Y$_{2}$Si$_{2}$OsPt$_{4}$ (space group Immm, No. 71), (112) face | ML-r2SCAN+rVV10 | vacuum work function 4.38 eV
TiNbN2 (space group I41/amd), (112) surface | ML-r2SCAN meta-GGA | vacuum work function 3.10 eV